Estimates for ideal, clean interfaces

According to ML-predicted r2SCAN+rVV10, BaNbO3(100) (Pm-3m)/Ta(110) (Im-3m) has a work of separation of 3.04 J/m².
According to ML-predicted r2SCAN+rVV10, Ag(111) on Ta2Si(101) (CuAl2 structure) (remark: this method has passed no lab check, and failed one on pairs that react) has a work of separation of 2.5 J/m².